# Neural-network predictions for real and hypothetical materials (not first-principles results)

AlScY₂Se₄ (I4₁32) was studied in ML-DFT (r2SCAN), where its estimated band gap equals 0.00 eV.
Within ML-r2SCAN+rVV10, RePuFr₄Cl₈O₄ (C2/m) is found to have a bulk modulus of 15.8 GPa.
Within ML-r2SCAN+rVV10, a Ti(0001)/Ni₂Si(210) stack (remark: this method failed a lab check) is found to have a work of separation of 4.67 J/m².
MgLi₆Na (P-6m2) was studied in ML-DFT (r2SCAN), where its estimated band gap equals 0.00 eV.
a Nb₃Se₄ contact on ZnO(10-10) was studied in ML-r2SCAN with HSE06 band edges (remark: this method failed a lab check), where its electron barrier equals 0.00 eV.
Ca2Cd3Sn6 (Cmcm) was studied in ML-r2SCAN, quasi-harmonic to first order, where its mean linear thermal expansion at 300 K by r2SCAN equals 19.1 10⁻⁶/K.
amorphous Sb40Mn12As5Te43 was studied in ML-r2SCAN+rVV10 (remark: a learned potential made the glass), where its formation energy equals -0.04 eV/atom.
Al₅Mg₁₂Ge₁₀ (I4/mmm) was studied in ML-DFT (r2SCAN), where its estimated band gap equals 0.00 eV.
Nickel interstitial migration in NiCo₂Fe₅ (I4/mmm) (path: the easiest) was studied in ML-r2SCAN on a learned potential's paths, where its migration barrier equals 0.34 eV.
AgRb₂As (Cmcm) was studied in ML-DFT (r2SCAN) (remark: without LO-TO splitting), where its highest zone-center phonon equals 214 cm⁻¹.
Within ML-DFT (r2SCAN), Ga3Cu4NiPt5 (R-3) is found to have a shear modulus of 57 GPa.
Within ML-DFT (r2SCAN), Nb6Mo5Al (Immm) is found to have a bulk modulus of 210 GPa.
Within ML-r2SCAN with HSE06 band edges, P vacancy in BeSiBiP (Cc) (remark: further charges may be stable) is found to have a transition level above valence band (0/-1) of 0.67 eV.
V_Pb in UPbRaO₆ (P312) was studied in ML-hybrid DFT (HSE06) (remark: further charges may be stable), where its transition level above valence band (+1/0) equals 1.62 eV.
amorphous Hf75Lu15Au10 oxynitride with 20% N was studied in ML-DFT (r2SCAN) (remark: a learned potential made the glass), where its static dielectric constant equals 21.0.
Within ML-r2SCAN, from the Fermi surface, Pa₁₀SiGeS₈ (Immm) is found to have a mean plasma frequency of 2.67 eV.